Rough figures, taken from calculations and perturbed at random.

In approximate r2SCAN meta-GGA, the E(impurity at interface) − E(impurity in bulk Si) associated with Cu as an interstitial at the interface of GaP on Si(001) (0.84×10¹⁴ per cm²) is -0.03 eV.
The E_seg (relative to bulk In₀.₅Ga₀.₅P) obtained with approximate HSE06 hybrid DFT for an interfacial B impurity occupying the Al, Ga or In site in the In₀.₅Al₀.₅P-on-In₀.₅Ga₀.₅P(001) heterostructure (1.55·10¹⁴ at./cm²) is about -0.04 eV.
Based on approximate r2SCAN meta-GGA, the E(impurity at interface) − E(impurity in bulk Si) for Te in place of Ge or Si at the interface of Si0.75Ge0.25 on Si(110) (1.19×10¹⁴ per cm²) (remark: the alloy is an ordered stand-in) is estimated at -0.1 eV.
Method: approximate HSE06 hybrid DFT; property: E_seg (relative to bulk In₀.₅Ga₀.₅As); structure: an interfacial Sn impurity occupying the Al, Ga or In site in the In₀.₅Al₀.₅As-on-In₀.₅Ga₀.₅As(001) heterostructure (1.44·10¹⁴ at./cm²); value: about 0.03 eV.
Note that the approximate HSE06 hybrid DFT E_seg (relative to bulk GaN) for In₀.₂₅Ga₀.₇₅N on GaN(0001) with Cu incorporated interstitially at the interface (2.85·10¹⁴ at./cm²) is -0.4 eV.
For the E_seg (relative to bulk GaAs) of iron substituted for aluminum or gallium at the interface between Al₀.₂₅Ga₀.₇₅As and the GaAs(001) substrate (1.56·10¹⁴ at./cm²), approximate r2SCAN meta-GGA yields 0.0 eV.
According to approximate r2SCAN meta-GGA, the E(impurity at interface) − E(impurity in bulk Si) for Li_i at the GaP/Si(001) heterointerface (0.84·10¹⁴ at./cm²) equals -0.04 eV.
Going by approximate HSE06 hybrid DFT, the E_seg (relative to bulk In₀.₅Al₀.₅As) for phosphorus substituted for arsenic at the interface of In₀.₅Al₀.₅As grown on In₀.₅Ga₀.₅As(001) (1.44·10¹⁴ at./cm²) should be about 0.02 eV.
